Estimates, from a fitted model

Each compound, then its ML-estimated hardness [GPa]
Ta7Au6, 3.24
YbSi2, 4.46
Nb0.75Sm2.25Ge0.9 [Pm-3n], 3.75
Nb2SnNi, 6.9
GdGa6, 3.30
ErVP4, 8.5
Ta0.98Re0.02, 1.56
Sb0.993Ir0.993Os0.01Pt0.009S0.989, 13.0